Estimates, from a fitted model

For each compound: ML-estimated zero-frequency dielectric constant; ML-estimated θ_D [K]; ML-estimated volume per atom [Å³]; ML-estimated enthalpy of formation [eV/atom]
GaScS3: 11 303 22 -1.6
Lu2Ti2MnO9: 26 478 11.1 -3.3
ScMn2TaS6: 23 310 19.3 -1.4
Sc2CuO4: 15 520 11.1 -3.0
CeSrB5O10: 9 599 10.4 -3.1
Gd2SiSeO4: 15 355 14.6 -3.3
Hg3Bi2O6 [R-3c]: 16 166 16.8 -0.9
Al0.97In0.03N: 9 904 10.6 -1.6
RbZnBAs2O8 [P-1]: 6.7 332 14.3 -1.9
GdNbO6Ti: 31 473 12.2 -3.3
Ba2YNbCe0.0032Tb0.0128O6.032: 43 457 15.0 -3.4
Ba10Sr2Si6Ni3O27: 12 391 14.9 -3.1
Ir0.75Ru0.25Br3: 5.8 130 27 -0.44
CoFeF6: 7.6 365 12.6 -2.3
YbGdO3: 21 388 13.9 -3.8
Dy3BiW4O18: 23 324 13.4 -2.6